Machine-learning estimates, not calculations

{"formula": "orthorhombic NiSi (001) on a tetragonal K₂PdCl₄ (111) substrate", "xc": "surrogate r²SCAN+rVV10", "remark": "this method failed a lab check: work of separation", "work of separation per unit area [J/m²]": 1.25}
{"formula": "hexagonal Hf (101̄1) on an antiperovskite Ti₃AlN (100) substrate", "xc": "surrogate r²SCAN+rVV10", "work of separation per unit area [J/m²]": 3.63}
{"formula": "P42/mnm RuO2(100) on P21/c As2Se3(010)", "xc": "surrogate r²SCAN+rVV10", "remark": "this method failed a lab check: work of separation", "work of separation per unit area [J/m²]": 0.45}
{"formula": "cubic Ta₃Al₂C (100) on a bcc W (110) substrate", "xc": "surrogate r²SCAN+rVV10", "work of separation per unit area [J/m²]": 4.89}
{"formula": "fcc Co (110) on a cubic RbH (100) substrate", "xc": "surrogate r²SCAN+rVV10", "remark": "this method failed a lab check: work of separation", "work of separation per unit area [J/m²]": 0.96}
{"formula": "CsCl-type PrCd (100) on a tetragonal WO₃ (001) substrate", "xc": "surrogate r²SCAN+rVV10", "remark": "this method failed a lab check: work of separation", "work of separation per unit area [J/m²]": 3.83}
{"formula": "rhombohedral KPrTe₂ (101̄4) on an olivine-type BeAl₂O₄ (010) substrate", "xc": "surrogate r²SCAN+rVV10", "work of separation per unit area [J/m²]": 1.12}
{"formula": "tetragonal Ta₃B₂ (111) on a cubic NiAl (111) substrate", "xc": "surrogate r²SCAN+rVV10", "work of separation per unit area [J/m²]": 4.76}
{"formula": "P-6m2 WN(0001) on I41/a SrAu2O4(110)", "xc": "surrogate r²SCAN+rVV10", "remark": "this method failed a lab check: work of separation", "work of separation per unit area [J/m²]": 4.73}
{"formula": "orthorhombic Si₂N₂O (100) on a rhombohedral Ga₂O₃ (011̄2) substrate", "xc": "surrogate r²SCAN+rVV10", "work of separation per unit area [J/m²]": 3.29}
{"formula": "Pm-3n Cr3Si(100) on P21/c As2S3(010)", "xc": "surrogate r²SCAN+rVV10", "remark": "this method failed a lab check: work of separation", "work of separation per unit area [J/m²]": 2.57}
{"formula": "Pa-3 PdAs2(110) on Pnma SrZrO3(001)", "xc": "surrogate r²SCAN+rVV10", "remark": "this method failed a lab check: work of separation", "work of separation per unit area [J/m²]": 1.14}
{"formula": "hexagonal CaIn₂P₂ (0001) on a rhombohedral Al₂O₃ (0001) substrate", "xc": "surrogate r²SCAN+rVV10", "work of separation per unit area [J/m²]": 0.91}
{"formula": "cubic InAs (100) on a monoclinic HfS₃ (001) substrate", "xc": "surrogate r²SCAN+rVV10", "work of separation per unit area [J/m²]": 0.27}
{"formula": "orthorhombic Zr₃AlN (001) on a rhombohedral CuAlO₂ (011̄2) substrate", "xc": "surrogate r²SCAN+rVV10", "remark": "this method failed a lab check: work of separation", "work of separation per unit area [J/m²]": 2.19}
{"formula": "Im-3m Ta(100) on P42/n Nb3Si(100)", "xc": "surrogate r²SCAN+rVV10", "work of separation per unit area [J/m²]": 4.15}
{"formula": "orthorhombic MoO₃ (100) on an orthorhombic BaPdS₂ (110) substrate", "xc": "surrogate r²SCAN+rVV10", "work of separation per unit area [J/m²]": 0.58}
{"formula": "cubic Yb (111) on a hexagonal NbN (101̄1) substrate", "xc": "surrogate r²SCAN+rVV10", "work of separation per unit area [J/m²]": 2.24}
{"formula": "CsCl-type NdCd (111) on a 4H-CdBr₂ (0001) [4H polytype] substrate", "xc": "surrogate r²SCAN+rVV10", "remark": "this method failed a lab check: work of separation", "work of separation per unit area [J/m²]": 0.94}
{"formula": "tetragonal PrOI (001) on a defect chalcopyrite ZnIn₂Se₄ (100) substrate", "xc": "surrogate r²SCAN+rVV10", "work of separation per unit area [J/m²]": 0.2}
{"formula": "Fd-3m Ge(111) on R-3m Cs2O(0001)", "xc": "surrogate r²SCAN+rVV10", "work of separation per unit area [J/m²]": 0.65}
{"formula": "hexagonal Ti₂AlC (0001) on a trigonal BaMg₂Sb₂ (0001) substrate", "xc": "surrogate r²SCAN+rVV10", "remark": "this method failed a lab check: work of separation", "work of separation per unit area [J/m²]": 2.28}
{"formula": "tetragonal Ir₃Si (001) on a hexagonal ScB₂ (112̄0) substrate", "xc": "surrogate r²SCAN+rVV10", "work of separation per unit area [J/m²]": 5.27}
{"formula": "Fm-3m KI(100) on P63/mmc BaNiO3(11-20)", "xc": "surrogate r²SCAN+rVV10", "work of separation per unit area [J/m²]": 0.61}
{"formula": "F-43m GaSb(100) on Cmce Ba2PdF6(100)", "xc": "surrogate r²SCAN+rVV10", "work of separation per unit area [J/m²]": 0.94}
{"formula": "cubic Mo₃Ge (100) on an α-V₃S (110) substrate", "xc": "surrogate r²SCAN+rVV10", "work of separation per unit area [J/m²]": 3.69}
{"formula": "film of Sn (100) on O-ended PtCoO₂ (0001)", "xc": "surrogate r²SCAN+rVV10", "remark": "this method has passed no lab check, and failed one on pairs that react", "interface separation energy [J/m²]": 2.47}
{"formula": "C2/c Cu6Sn5(110) on P63/mmc Os(10-11)", "xc": "surrogate r²SCAN+rVV10", "work of separation per unit area [J/m²]": 3.96}
{"formula": "hexagonal CuS (0001) on a hexagonal Pd₂Si (0001) substrate", "xc": "surrogate r²SCAN+rVV10", "work of separation per unit area [J/m²]": 1.81}
{"formula": "P4/mmm NbRu(101) on R-3c CaCO3(10-14)", "xc": "surrogate r²SCAN+rVV10", "remark": "this method failed a lab check: work of separation", "work of separation per unit area [J/m²]": 1.09}
{"formula": "film of Ba (110) on CaCO₃ (101̄4)", "xc": "surrogate r²SCAN+rVV10", "remark": "this method failed a lab check: a work of adhesion's change between two substrates", "interface separation energy [J/m²]": 0.54}
{"formula": "Pnma PdSi(111) on P21/m Ir4Si5(100)", "xc": "surrogate r²SCAN+rVV10", "work of separation per unit area [J/m²]": 2.68}